Machine-learning estimates, not calculations

## polar orthorhombic HfO2 (Pca21), substitutional La on the Hf site as a nearest neighbour of substitutional As on the O site
ML-HSE06 results
remark: shallow levels aren't counted
location of ε(+2/0) above the valence band edge: 2.31 eV

## α-Al2O3, nearest-neighbor pair of tellurium at an oxygen site and chlorine substituting for oxygen
ML-predicted HSE06 results
remark: shallow levels aren't counted
ε(+4/+3) referenced to the valence band edge: 0.32 eV

## 4H-SiC (P63mc), O on the C site beside substitutional Mn on the Si sublattice
estimated HSE06 results
remark: shallow levels aren't counted
+1/0 ionization level above the VBM: 2.48 eV

## HfZrO4 (Pc), nearest-neighbor pair of a fluorine interstitial and a vacancy on the oxygen site, an ordered alloy
estimated HSE06 results
remark: shallow levels aren't counted
ε(-1/-3) − E_V: 5.28 eV